{"formula": "In2AuSc", "sg": "#63", "xc": "ML-r²SCAN", "interband ε2 at 0.75 eV": 35.1}
{"formula": "B14H36Cd2Cl8N6", "sg": "#2", "xc": "ML-r²SCAN+rVV10", "valence-band density-of-states effective mass [m0]": 7.2}
{"formula": "Ni5SiB", "sg": "#123", "xc": "ML-r²SCAN", "magnetic moment per atom [μB per atom]": 0.009}
{"formula": "C8H7NO4S", "sg": "#2", "xc": "ML-r²SCAN+rVV10", "estimated minimum direct band gap [eV]": 2.43}
{"formula": "robinsonite (Pb4Sb6S13)", "xc": "ML-HSE06", "estimated E_gap with SO coupling [eV]": 1.28}
{"formula": "non-crystalline As-In-Se (15 at.% In and 6 at.% Se, balance As)", "xc": "ML-r²SCAN+rVV10", "remark": "a learned potential made the glass", "average nearest-neighbor bond length [angstrom]": 2.581}
{"formula": "AcMg8NpV4GaO24", "sg": "P21", "xc": "ML-r²SCAN+U shifted to the HSE06 gap", "optical anisotropy Δn in the long-wavelength limit": 0.046}
{"formula": "InCu3Sr2", "sg": "#69", "xc": "ML-r²SCAN", "average interband ε₂ between 800 and 2500 nm": 28.6}
{"formula": "In2WSe6", "sg": "C2/m", "xc": "ML-r²SCAN+rVV10", "universal anisotropy index A^U": 4.2}
{"formula": "HfZrNPb", "sg": "#186", "xc": "ML-r²SCAN", "R(550 nm) [%]": 54.0}
{"formula": "Cu4Ca2AsP3", "sg": "#115", "xc": "ML-r²SCAN", "interband ε2 at 1.5 eV": 5.34}
{"formula": "K8As2Te", "sg": "#71", "xc": "ML-HSE06", "estimated minimum direct band gap [eV]": 1.20}
{"formula": "Hg2MgAs8P4Se21", "sg": "#1", "xc": "ML-r²SCAN+rVV10 and r²SCAN", "h⁺ polaron eff. mass [m0]": 1.68}
{"formula": "RuAgRbCl6", "sg": "#1", "xc": "ML-r²SCAN+rVV10", "volumetric mass density [g cm⁻³]": 3.51}
{"formula": "SnPd3Ca2", "sg": "#166", "xc": "ML-r²SCAN", "solar energy absorption of an opaque layer [%]": 34.2}
{"formula": "Ni3MoAs3", "sg": "#186", "xc": "ML-r²SCAN+rVV10", "interband ε2 at 0.5 eV": 60}
{"formula": "C22H28MnN4O6", "sg": "P-1", "xc": "ML-r²SCAN+rVV10", "d(log moment)/d(log volume)": -0.02}
{"formula": "CaNi2Sr2", "sg": "#65", "xc": "ML-r²SCAN", "min(E_non-FM) − EFM [meV per magnetic atom]": -2}
{"formula": "GaTa2Sn3", "sg": "#2", "xc": "ML-r²SCAN", "remark": "probably metallic, and in good metals electrons carry most of the heat", "κL,min [W/m·K]": 0.675}
{"formula": "NFeSrP2", "sg": "I-4m2", "xc": "ML-r²SCAN", "dip reflectivity R_dip [%]": 32.2}
{"formula": "Au2Fe3Th", "sg": "#191", "xc": "ML-r²SCAN", "min(E_non-FM) − EFM [meV per magnetic atom]": -8}
{"formula": "MgGe2F6", "sg": "#12", "xc": "ML-r²SCAN+rVV10 and r²SCAN", "frequency of the strongest IR mode [1/cm]": 436}
{"formula": "BiSr4Li2AsTe2", "sg": "#59", "xc": "ML-r²SCAN+rVV10", "volumetric mass density [g cm⁻³]": 4.93}
{"formula": "GaCu2SrS4", "sg": "#121", "xc": "ML-r²SCAN", "average interband ε₂ between 800 and 2500 nm": 3.3}